ML-DFT-r2SCAN gives As4SiO8 (space group C2/m) (at a temperature of 300 K) a median relaxation time of heat-carrying phonons of 6.3 ps.
ML-DFT-r2SCAN predicts that CrAl3Ca2Se8 (space group R-3m) has a FM stabilisation energy against the most favourable competing order of -2 meV per magnetic atom.